Surrogate-model predictions

ML-estimated r²SCAN+rVV10 predicts that Im-3m Nb(110) on C2/m NbAs2(001) has a W_sep of 3.99 J/m².
ML-estimated r²SCAN+rVV10 predicts that I4/mcm Zr2Ni(110) on P212121 ZnO2H2(001) (remark: this method failed a lab check: work of separation) has a W_sep of 2.7 J/m².
ML-estimated r²SCAN+rVV10 predicts that Fe(110) on TaB(101) (CrB structure) (remark: this method has passed no lab check, and failed one on pairs that react) has a W_sep of 4.23 J/m².
ML-estimated r²SCAN+rVV10 predicts that Fm-3m Ca(100) on Pm-3m Ti3InN(100) has a W_sep of 1.41 J/m².